Output of a DFT surrogate for materials that may not exist (not first-principles results):

formula; space group; theory; electron band mass [m₀]
CaSn(SO4)3; R3c; ML-r²SCAN; 0.63